Estimated by a model fitted to DFT

{"formula": "Pnma PtSi(101) on I41/amd HfSiO4(101)", "xc": "estimated r2SCAN+rVV10", "remark": "this method failed a lab check: work of separation", "work of separation [J/m²]": 1.14}
{"formula": "I41/amd Mo2N(001) on P212121 KAs(001)", "xc": "estimated r2SCAN+rVV10", "remark": "this method failed a lab check: work of separation", "work of separation [J/m²]": 0.53}
{"formula": "cubic ScAl₃(110)/rhombohedral Bi(0001) junction", "xc": "estimated r2SCAN+rVV10", "work of separation [J/m²]": 1.01}
{"formula": "monoclinic Ni₅Ge₃(100)/hexagonal YSi₂(101̄0) junction", "xc": "estimated r2SCAN+rVV10", "work of separation [J/m²]": 3.43}
{"formula": "La(111) on ZrSi(210) (FeB structure)", "xc": "estimated r2SCAN+rVV10", "remark": "this method has passed no lab check, and failed one on pairs that react", "work of separation [J/m²]": 2.25}
{"formula": "Cmcm LaRh(010) on P-6m2 MoP(10-11)", "xc": "estimated r2SCAN+rVV10", "work of separation [J/m²]": 2.63}
{"formula": "monoclinic Nb₆C₅(111̄)/monoclinic CuAl(001) junction", "xc": "estimated r2SCAN+rVV10", "work of separation [J/m²]": 3.32}
{"formula": "hexagonal CuS(0001)/tetragonal Nb₃B₂(100) junction", "xc": "estimated r2SCAN+rVV10", "work of separation [J/m²]": 4.16}
{"formula": "SiC(111)B (F4̄3m)/α-CaF₂(111) junction", "xc": "estimated r2SCAN+rVV10", "work of separation [J/m²]": 0.65}
{"formula": "fcc Cu(111)/zircon-type HfSiO₄(101) junction", "xc": "estimated r2SCAN+rVV10", "remark": "this method failed a lab check: work of separation", "work of separation [J/m²]": 1.09}
{"formula": "P63/mmc NiAs(10-11) on P6/mmm YSi2(11-20)", "xc": "estimated r2SCAN+rVV10", "work of separation [J/m²]": 2.09}
{"formula": "tetragonal YSi₂(001)/cubic IrP₃(100) junction", "xc": "estimated r2SCAN+rVV10", "remark": "this method failed a lab check: work of separation", "work of separation [J/m²]": 2.01}
{"formula": "body-centered cubic K(100)/cubic SrS(100) junction", "xc": "estimated r2SCAN+rVV10", "remark": "this method failed a lab check: work of separation", "work of separation [J/m²]": 0.24}
{"formula": "CsCl-type YAg(111)/tetragonal WSi₂(110) junction", "xc": "estimated r2SCAN+rVV10", "work of separation [J/m²]": 2.62}
{"formula": "cubic Sc₃InN(111)/cubic Laves phase PrMg₂(111) junction", "xc": "estimated r2SCAN+rVV10", "work of separation [J/m²]": 2.38}
{"formula": "I4/mcm SrS2(100) on Pmn21 Cu2ZnSiS4(010)", "xc": "estimated r2SCAN+rVV10", "work of separation [J/m²]": 0.99}
{"formula": "I4/mmm In(101) on P63/mmc CuAlO2(11-20)", "xc": "estimated r2SCAN+rVV10", "remark": "this method failed a lab check: work of separation", "work of separation [J/m²]": 0.71}
{"formula": "cubic MgPd(111)/cubic V₃Si(111) junction", "xc": "estimated r2SCAN+rVV10", "work of separation [J/m²]": 3.57}
{"formula": "AlB2-type YbSi₂(112̄0)/hexagonal Dy(101̄1) junction", "xc": "estimated r2SCAN+rVV10", "work of separation [J/m²]": 2.24}
{"formula": "3C-Ag(100)/orthorhombic Ag₃Sn(001) junction", "xc": "estimated r2SCAN+rVV10", "work of separation [J/m²]": 1.94}
{"formula": "hexagonal TlInS₂(101̄2)/orthorhombic MoO₃(100) junction", "xc": "estimated r2SCAN+rVV10", "work of separation [J/m²]": 0.32}
{"formula": "MgCu2-type YPt₂(110)/hexagonal SrAg₅(112̄1) junction", "xc": "estimated r2SCAN+rVV10", "work of separation [J/m²]": 2.4}
{"formula": "ζ-Fe2N-type W₂C(010)/trigonal Li₂ZrF₆(101̄1) junction", "xc": "estimated r2SCAN+rVV10", "remark": "this method failed a lab check: work of separation", "work of separation [J/m²]": 1.05}
{"formula": "Y-terminated YB₂(112̄1) (aluminium diboride type) covered by Tl(0001)", "xc": "estimated r2SCAN+rVV10", "remark": "this method has passed no lab check, and failed one on pairs that react", "work of separation [J/m²]": 1.33}
{"formula": "orthorhombic GeS(100)/rhombohedral RbLuO₂(0001) junction", "xc": "estimated r2SCAN+rVV10", "work of separation [J/m²]": 0.3}
{"formula": "F-43m GaN(100) on I4/mmm SnF4(001)", "xc": "estimated r2SCAN+rVV10", "work of separation [J/m²]": 0.86}
{"formula": "cubic LaS(100)/body-centered cubic Nb(110) junction", "xc": "estimated r2SCAN+rVV10", "work of separation [J/m²]": 1.9}
{"formula": "monoclinic Cu₆Sn₅(100)/half-Heusler LiAlSi(110) junction", "xc": "estimated r2SCAN+rVV10", "remark": "this method failed a lab check: work of separation", "work of separation [J/m²]": 1.42}
{"formula": "tetragonal Mo₃B₂(110)/SnSe(100) (Pnma) junction", "xc": "estimated r2SCAN+rVV10", "remark": "this method failed a lab check: work of separation", "work of separation [J/m²]": 2.24}
{"formula": "hexagonal La(0001)/monoclinic Nb₂Se(100) junction", "xc": "estimated r2SCAN+rVV10", "work of separation [J/m²]": 2.12}
{"formula": "P6/mmm TaB2(10-11) on Pa-3 PtAs2(110)", "xc": "estimated r2SCAN+rVV10", "remark": "this method failed a lab check: work of separation", "work of separation [J/m²]": 2.16}
{"formula": "tetragonal BiOCl(001)/tetragonal SrS₂(112) junction", "xc": "estimated r2SCAN+rVV10", "work of separation [J/m²]": 0.44}